Estimated by a model fitted to DFT

- Ccce AuSn4(110) on P63/mmc InGaO3(10-12): ML-predicted r2SCAN+rVV10 (remark: this method failed a lab check: work of separation) work of separation 1.16 J/m²
- Pm-3m Na3OCl(100) on P-3m1 Er2O2Se(0001): ML-predicted r2SCAN+rVV10 work of separation 1.02 J/m²